Estimates, from a fitted model

For each compound: ML-estimated Young's modulus [GPa]; ML-estimated thermal conductivity κ [W m⁻¹ K⁻¹]
BaCu3Sb2Ru2 is 101 10.8
intermetallic TmAl2Rh2 (P4/mbm) is 128 32.6
CaLaFe3O7 (calcium lanthanum iron oxide) is 173 3.53
Zr0.24Ta0.0935Ti0.65Nb0.0165C is 439 25.2
intermetallic Hf0.33Ti0.67 is 116 17.8
I41/amd DyVS4 is 60 2.90
intermetallic Fe0.23Ni0.77 is 224 126
MnSrSiO5 is 160 3.36
Ba0.92Si9.87As2.13Ni4 is 160 19.1
PtP1.88V0.12O6 is 64 6.6
FeF (iron fluoride) is 87 7.3
Co2VHO5 is 98 2.96
Co0.73Fe0.27Ge is 201 3.06
intermetallic Ni0.86Zn0.14 is 203 78
I4/mmm SrSi2Ru2 is 153 24.1
intermetallic DyFe0.15Ni0.85Sn is 122 5.6
intermetallic ZrAl2Co is 210 22.2
TiCoP (titanium cobalt phosphide) is 313 11.1
CaGa1.9Ge0.1 is 87 13.5
CrCa3Cl3H is 57 2.07
CaP6H6N4 is 40.3 2.55
Ag3Ge (silver germanide) is 82 47.6
Gd2Sb2Mo4Pd5 is 130 9.9
intermetallic Er0.75Tb0.25 (P63/mmc) is 66 8.4